None of the values below was calculated or measured; each is a machine-learned estimate of what the named method would yield. Some random noise has been added.

Within the estimated HSE06 approximation, the stepwise interstitial binding energy for interstitial vanadium attached to a complex of one vacancy and two Ga on adjoining lattice sites in diamond cubic Si (Fd-3m) (remark: all defects neutral) takes the value about 2.2 eV.
The separation energy per unit area (after relaxation, impurity kept on the side that minimizes the energy) that estimated r2SCAN assigns to the Fe(110)-on-ZrO₂(001) (baddeleyite type) interface carrying F at 13.0 atoms per nm² (remark: not checked against measurements) is about 0.56 J/m2.
The estimated HSE06 functional places the binding energy (positive if they attract) (between neutral defects) for the Ni_Ge-H_i complex in diamond-cubic Ge at 1.8 eV.
The value we adopt for the estimated HSE06 binding energy (positive if they attract) (between neutral defects) of a bromine dopant on a germanium site next to a ruthenium dopant on a silicon site in zinc-blende Si0.5Ge0.5 (ordered alloy) is 1.96 eV.
The entry for an overlayer of Pd(111) on Zr-terminated aluminium diboride-type ZrB₂(0001) with 3.3 atoms/nm² of C at the buried interface (remark: this method has passed no lab check, and failed one on pairs that react) records the estimated r2SCAN+rVV10 work of separation as about 5.1 J/m2.
When an extra Ag atom between lattice sites at the interface that Si(111) forms with ScIr (remark: an idealized interface) is treated with estimated r2SCAN, the segregation energy per dopant atom is -1.96 eV.
For a system consisting of the Cl-P pair (Cl(Se)–P(W)) in 2H-tungsten(IV) selenide, the estimated HSE06 binding energy E_b (neutral defects, positive = bound) is 2.35 eV.
Result for a vacant site bordered by four Mg in substitutional positions in silicon-I with the C_i defect attached (remark: all defects neutral), estimated HSE06 level, interstitial trapping energy: about 2.06 eV.
If estimated HSE06 is used for a pair of adjacent defects in monolayer MoS₂ comprising a single Sb atom replacing S and an added Li atom on top of the layer, the resulting neutral-state binding energy is 1.43 eV.
Applied to a film of Ag(001) on rhombohedral MoB2-type MoB₂(101̄4) with 1.4e15 B atoms per square centimetre at the interface (remark: this method has passed no lab check, and failed one on pairs that react), estimated r2SCAN+rVV10 gives the relaxed work of separation (cost per unit area of detaching the film, with the impurity on the more favourable face) as 2.2 J/m2.
Property: association energy (neutral defects, positive if bound); system: a F–Ga defect pair (F_i–Ga_B) in hexagonal BN; estimated HSE06 value: about 2.3 eV.
Note that the estimated r2SCAN+rVV10 work of separation after relaxation for an interface holding 10.8 O atoms per square nanometre between Rh(001) and fluorite-type CaF₂(111) (remark: this method failed a lab check: a work of adhesion's change between two substrates) is 0.42 J/m2.
The table lists the estimated r2SCAN interfacial segregation energy (energy at the preferred interface site, taking the semiconductor interior as zero) for substitutional S placed at the Au₂Ga (relaxed from COD 1510410)-on-Si(001) interface (remark: an idealized interface) as -2.0 eV.
In this work, the complex binding energy (sum of the two neutral formation energies minus that of the neutral pair) for the nearest-neighbour pair of a single Zr adatom and As substituting for Mo in monolayer MoTe₂ at the estimated HSE06 level is 3.0 eV.
Property: interfacial dopant segregation energy; system: Al on the Si sublattice at the interface between Ca (fcc) and Si(001) (remark: an idealized interface); estimated r2SCAN value: -1.2 eV.
